ML-DFT-r2SCAN predicts that rhombohedral Zr6RhCu (R-3) has a ρ × λ (worst axis) of 16.8 ×10⁻¹⁶ Ω m².
ML-r2SCAN+rVV10 predicts that monoclinic Sc4AsBiSe2 (P2/m) has a ρ × λ (worst axis) of 23.5 ×10⁻¹⁶ Ω m².
ML-DFT-r2SCAN gives monoclinic Sr3Zn33Cu2Pd (C2/m) a ρ × λ (worst axis) of 18.8 ×10⁻¹⁶ Ω m².
ML-DFT-r2SCAN gives tetragonal CaAgSe2 (P4/mmm) a ρ × λ (worst axis) of 52 ×10⁻¹⁶ Ω m².
ML-DFT-r2SCAN predicts that tetragonal Sc2Mg2PdPt2Zn (P-4m2) has a ρ × λ (worst axis) of 11.0 ×10⁻¹⁶ Ω m².
ML-DFT-r2SCAN predicts that orthorhombic Y2In3 (Cmmm) has a ρ × λ (worst axis) of 28.0 ×10⁻¹⁶ Ω m².
ML-DFT-r2SCAN predicts that orthorhombic Y4TiGe8 (Pmm2) has a ρ × λ (worst axis) of 83 ×10⁻¹⁶ Ω m².
ML-DFT-r2SCAN gives hexagonal GdZnNi (P63/mmc) a ρ × λ (worst axis) of 15.3 ×10⁻¹⁶ Ω m².
ML-DFT-r2SCAN predicts that orthorhombic Nd2Ni2In (Immm) has a ρ × λ (worst axis) of 22.1 ×10⁻¹⁶ Ω m².
ML-DFT-r2SCAN gives hexagonal WCrSi2 (P6/mmm) a ρ × λ (worst axis) of 23.5 ×10⁻¹⁶ Ω m².
ML-DFT-r2SCAN predicts that orthorhombic CuIn2GaSn2 (Ibam) has a ρ × λ (worst axis) of 16.1 ×10⁻¹⁶ Ω m².
ML-DFT-r2SCAN gives tetragonal Sr3Ca2Pd4Au8 (P4mm) a ρ × λ (worst axis) of 29.4 ×10⁻¹⁶ Ω m².
ML-DFT-r2SCAN gives orthorhombic CrFeSb2 (Pnnm) a ρ × λ (worst axis) of 27.7 ×10⁻¹⁶ Ω m².
ML-DFT-r2SCAN gives tetragonal Y2MgSnN (P4/mmm) a ρ × λ (worst axis) of 21.7 ×10⁻¹⁶ Ω m².
ML-DFT-r2SCAN predicts that tetragonal YIr2Ga2 (I4/mmm) has a ρ × λ (worst axis) of 16.1 ×10⁻¹⁶ Ω m².
ML-DFT-r2SCAN predicts that trigonal Mg3FeNiGe3Rh (P-3) has a ρ × λ (worst axis) of 44.9 ×10⁻¹⁶ Ω m².
ML-DFT-r2SCAN predicts that CaRu2B2 (Fddd) has a ρ × λ (worst axis) of 41.0 ×10⁻¹⁶ Ω m².
ML-DFT-r2SCAN gives LaScTaTiSn2 (Cmc21) a ρ × λ (worst axis) of 66 ×10⁻¹⁶ Ω m².
ML-DFT-r2SCAN predicts that monoclinic Nb15O37 (C2/m) has a ρ × λ (worst axis) of 482 ×10⁻¹⁶ Ω m².
ML-DFT-r2SCAN gives monoclinic CoSb2Te4 (C2/m) a ρ × λ (worst axis) of 119 ×10⁻¹⁶ Ω m².
ML-r2SCAN+rVV10 gives rhombohedral Cu2Ni2Ir (R-3m) a ρ × λ (worst axis) of 13.5 ×10⁻¹⁶ Ω m².
ML-DFT-r2SCAN gives tetragonal La2InSn8 (P4/mmm) a ρ × λ (worst axis) of 18.8 ×10⁻¹⁶ Ω m².
ML-DFT-r2SCAN predicts that hexagonal Zr2Cr3Co4Sn5Ru (P63/mmc) has a ρ × λ (worst axis) of 57 ×10⁻¹⁶ Ω m².
ML-DFT-r2SCAN gives hexagonal La3Mg9Zn2Co3 (P6/mmm) a ρ × λ (worst axis) of 38.8 ×10⁻¹⁶ Ω m².
ML-DFT-r2SCAN predicts that rhombohedral AgAlZn6 (R-3) has a ρ × λ (worst axis) of 12.3 ×10⁻¹⁶ Ω m².
ML-DFT-r2SCAN gives tetragonal CaPd2InGe (P4/nmm) a ρ × λ (worst axis) of 15.9 ×10⁻¹⁶ Ω m².
ML-DFT-r2SCAN gives Ca4Si3Ga (Pmm2) a ρ × λ (worst axis) of 238 ×10⁻¹⁶ Ω m².
ML-DFT-r2SCAN predicts that Pt2Si (Pnma) has a ρ × λ (worst axis) of 26.4 ×10⁻¹⁶ Ω m².
ML-DFT-r2SCAN predicts that LaAg6Cu (P4/mmm) has a ρ × λ (worst axis) of 20.6 ×10⁻¹⁶ Ω m².
ML-DFT-r2SCAN predicts that tetragonal CuSi2 (I4/mmm) has a ρ × λ (worst axis) of 12.9 ×10⁻¹⁶ Ω m².
ML-DFT-r2SCAN predicts that tetragonal Ni14Sn3Bi4As (P4mm) has a ρ × λ (worst axis) of 47.7 ×10⁻¹⁶ Ω m².
ML-DFT-r2SCAN predicts that Cu6Si7Tc2Ni3 (P-62m) has a ρ × λ (worst axis) of 32.8 ×10⁻¹⁶ Ω m².